# Machine-learning estimates for known or invented materials

compound  space group  case  functional  remark  result
NH4CH2NS2 (ammonium carbamodithioate)  Pca2_1  -  ML-HSE06  -  predicted band gap 3.75 eV
Y2Pd3  Cmcm  (1 1 1) slab  ML-r²SCAN  -  work function 3.47 eV
NaLiNpS3  P2_1/m  T = 300 K  ML-r²SCAN  -  isotopically pure lattice thermal conductivity 2.12 W/(m K)
In3N2O2F11  C2/c  (1 1 0) slab  ML-r2SCAN+rVV10  -  ionization potential 8.48 eV
La2Ni3 on InAlAs2(001)  -  -  ML-r²SCAN  -  interface energy -1.68 J/m²
glassy Ta2O5-SiO2-Sc2O3-SrO (molar ratio 26.2:52.4:11.7:9.7)  -  -  ML-r²SCAN  a learned potential made the glass  predicted gap with tail states 3.97 eV
BL CrCl2  -  -  ML-r2SCAN+rVV10  this method failed a lab check  work of separation 0.207 J/m²
YSc3Pt4  P4/mmm  -  ML-r²SCAN  -  predicted band gap 0.00 eV